Within ML-r2SCAN, Ca2C4Ga3Sb (P-4m2) is found to have an estimated band gap of 0.00 eV.
the Ga4Au4La3(0 1 1) surface (Immm) was studied in ML-r2SCAN, where its work function equals 3.06 eV.
the Cu3Zn3AlBe6As4Se15(1 1 0) surface (I-4) was studied in ML-r2SCAN, where its surface energy equals 0.46 J/m².
Within ML-HSE06, the SnBaP2(1 1 0) surface (I-42d) (from the bulk band edges) is found to have an ionization potential of 4.09 eV.
the Co4MnCa(10-10) surface (P63mc) was studied in ML-r2SCAN, where its work function equals 3.13 eV.
Within ML-r2SCAN with HSE06 band edges, interstitial O in Y2Cu2O2TeSe (P4mm) (remark: further charges may be stable) is found to have a transition level above valence band (0/-1) of 0.65 eV.
Within an ML model of a learned potential, a-SiScOxNy (Si:Sc = 96:4, O:N = 88:12) is found to have a density of 2.37 g/cm³.
Within ML-r2SCAN+D3, amorphous As19Sb12Se47S22 (remark: a learned potential made the glass) is found to have an estimated gap without tail states of 1.54 eV.